Predictions of a model fitted to DFT for known or invented materials:

- single-layer α-In2Se3 (tetrahedral In down)/VTe2: ML-r2SCAN+rVV10 unrelaxed separation energy per unit area 0.2 J m⁻²
- single-layer PdSe2/Rh(111): ML-r2SCAN+rVV10 unrelaxed separation energy per unit area 2.7 J m⁻²
- single-layer SnS2/Ti(10-11): ML-r2SCAN+rVV10 unrelaxed separation energy per unit area 9.0 J m⁻²
- single-layer BiOI/Ag(100): ML-r2SCAN+rVV10 unrelaxed separation energy per unit area 0.5 J m⁻²
- single-layer InSe/Ti3C2Cl2: ML-r2SCAN+rVV10 unrelaxed separation energy per unit area 0.2 J m⁻²
- monolayer PbI2 on Co(10-10): ML-r2SCAN+rVV10 unrelaxed separation energy per unit area 0.6 J m⁻²
- single-layer GaTe/Sn(101): ML-r2SCAN+rVV10 unrelaxed separation energy per unit area 0.3 J m⁻²
- single-layer SnO/Pt(100): ML-r2SCAN+rVV10 unrelaxed separation energy per unit area 2.8 J m⁻²
- single-layer HfSe2/NbS2: ML-r2SCAN+rVV10 unrelaxed separation energy per unit area 0.3 J m⁻²
- single-layer ZrNCl/Zn(0001): ML-r2SCAN+rVV10 unrelaxed separation energy per unit area 0.3 J m⁻²
- monolayer GaTe on Sb(01-12): ML-r2SCAN+rVV10 unrelaxed separation energy per unit area 0.3 J m⁻²
- single-layer α-In2Se3 (tetrahedral In down)/As(01-12): ML-r2SCAN+rVV10 unrelaxed separation energy per unit area 0.3 J m⁻²
- single-layer GeSe/Cu3Au(111): ML-r2SCAN+rVV10 unrelaxed separation energy per unit area 1.1 J m⁻²
- monolayer SnSe2 on TiSe2: ML-r2SCAN+rVV10 unrelaxed separation energy per unit area 0.2 J m⁻²
- single-layer BiOI/PdBi2: ML-r2SCAN+rVV10 unrelaxed separation energy per unit area 0.3 J m⁻²
- single-layer PtSe2/IrTe2: ML-r2SCAN+rVV10 unrelaxed separation energy per unit area 0.4 J m⁻²